All values below are estimates from a machine-learned model of what the named method would give, not calculations or measurements. Some random noise has been added.

The interfacial dopant segregation energy obtained with ML-estimated r2SCAN for H at an interstitial site at the interface of Si(111) with an overlayer of ZrIr3 (remark: an idealized interface) is -1.0 eV.
For a system consisting of P occupying one Si site at an interface site in the amorphous Si0.7Ge0.3O2/Si(001) stack (remark: an idealized interface; a learned potential made the glass), the ML-estimated r2SCAN interfacial dopant segregation energy is -1.0 eV.
Within the ML-estimated r2SCAN approximation, the segregation energy per dopant atom for an interface between Sn and Si(111) containing P occupying one Si site (remark: an idealized interface) takes the value -0.7 eV.
For reference, the ML-estimated r2SCAN segregation energy (minimum dopant energy over interface sites minus its energy within the semiconductor) for an interstitial Ru atom located at the Si(111)/TiGe2 boundary (remark: an idealized interface) is -2.0 eV.
As for one Se atom in place of a host Si atom at the plane of contact between Re and SiGe(110) (remark: an idealized interface), the dopant segregation energy with ML-estimated r2SCAN comes out at -1.5 eV.
Turning to Li at an interstitial site at the junction of HfSn and SiGe(110) (remark: an idealized interface), the ML-estimated r2SCAN segregation energy (final minus initial energy as the dopant leaves the semiconductor interior for the best interface site) amounts to -0.6 eV.
